{"formula": "LaReO4(CO3)", "sg": "Iba2", "xc": "ML-r²SCAN+rVV10", "Debye temperature TD [K]": 264}
{"formula": "BaPt4SbAs2", "sg": "P4/mmm", "xc": "ML-r2SCAN", "reflectance at a wavelength of 650 nm [%]": 54}
{"formula": "HfW2AlC2", "sg": "P6_3/mmc", "xc": "ML-r2SCAN", "reflectance at a wavelength of 550 nm [%]": 46}
{"formula": "BaTi2O4", "sg": "Pnma", "xc": "ML-r²SCAN+U shifted to the HSE06 gap", "refractive index at a wavelength of 589 nm": 2.4}